Task: estimate the ML-r²SCAN+rVV10 result for ML SnSe$_2$ on a VN (100) electrode.
Answer: unrelaxed interfacial cleavage energy 0.88 J m-2

Q: What does ML-r²SCAN+rVV10 give for ML GeS on a TaSe$_2$ electrode?
A: The unrelaxed interfacial cleavage energy is 0.33 J m-2.

Q: What does ML-r²SCAN+rVV10 give for monolayer PbI2 on Tl(0001)?
A: The unrelaxed interfacial cleavage energy is 0.27 J m-2.

Q: What does ML-r²SCAN+rVV10 give for monolayer α-In2Se3 (octahedral In down) on Re(0001)?
A: The unrelaxed interfacial cleavage energy is 2.92 J m-2.

Task: estimate the ML-r²SCAN+rVV10 result for ML α-In$_2$Se$_3$ (octahedral In down) on a Ni (100) electrode.
Answer: unrelaxed interfacial cleavage energy 4.27 J m-2

Task: estimate the ML-r²SCAN+rVV10 result for ML ZrS$_2$ on a Mo (110) electrode.
Answer: unrelaxed interfacial cleavage energy 2.50 J m-2

Task: estimate the ML-r²SCAN+rVV10 result for ML WS$_2$ on an In (101) electrode.
Answer: unrelaxed interfacial cleavage energy 0.40 J m-2

Q: What does ML-r²SCAN+rVV10 give for ML ZrNCl on a Pb (100) electrode?
A: The unrelaxed interfacial cleavage energy is 0.28 J m-2.

Task: estimate the ML-r²SCAN+rVV10 result for ML GeSe on a Co (0001) electrode.
Answer: unrelaxed interfacial cleavage energy 2.50 J m-2

Task: estimate the ML-r²SCAN+rVV10 result for ML arsenene on a Cu (111) electrode.
Answer: unrelaxed interfacial cleavage energy 1.22 J m-2

Q: What does ML-r²SCAN+rVV10 give for ML PtSe$_2$ on a Hf (0001) electrode?
A: The unrelaxed interfacial cleavage energy is 3.02 J m-2.

Q: What does ML-r²SCAN+rVV10 give for ML GeS on a Ti$_2$CCl$_2$ electrode?
A: The unrelaxed interfacial cleavage energy is 0.25 J m-2.